Formula, Symmetry, System, Theory, Remark, Result
orthorhombic ordered Cs0.5Li0.5RhO2, No. 63, -, ML-r2SCAN, -, r²SCAN energy gap without spin-orbit interaction 1.4 eV
monoclinic ordered PdSe0.5S1.5, No. 12, evaluated at temperature T = 300 K, ML-r²SCAN+rVV10, -, off-diagonal contribution to lattice thermal conductivity in percent 1
BiNb2O6F, Imma, -, ML-r²SCAN+rVV10 shifted to the HSE06 gap, -, optical anisotropy Δn in the long-wavelength limit 0.07
Al2Re7Ag2Au21, P1, -, ML-r2SCAN, -, Young's modulus 100 GPa
NbPd2Rh2, R-3m, -, ML-r2SCAN, -, solar absorptance of an opaque sample 34 %
SrZr2V2Bi2O13, P1, -, ML-r²SCAN shifted to the HSE06 gap, -, Abbe number Vd 24
hexagonal K3Sr3GaAs4, No. 186, -, ML-r²SCAN+rVV10 and r²SCAN, -, stiffness matrix element C13 18 GPa
a-Ge0.26Se0.5S0.24, -, -, ML-r²SCAN+rVV10, a learned potential made the glass, mean coordination number 3